ML estimates for real and hypothetical materials (not simulated directly)

amorphous iron (mass density 2.834 g cm⁻³) by ML-r2SCAN+rVV10 (remark: a learned potential made the glass) -> formation energy E_f 0.35 eV/atom
amorphous HfScLuOx (Hf:Sc:Lu = 46:35:19) by ML-r2SCAN+rVV10 (remark: a learned potential made the glass) -> formation energy E_f -3.77 eV/atom
amorphous AlZrSiOx (Al:Zr:Si = 53:35:12) by ML-r2SCAN+rVV10 (remark: a learned potential made the glass) -> formation energy E_f -3.34 eV/atom
amorphous Si50Al27Li23 oxide by ML-r2SCAN+rVV10 (remark: a learned potential made the glass) -> formation energy E_f -2.96 eV/atom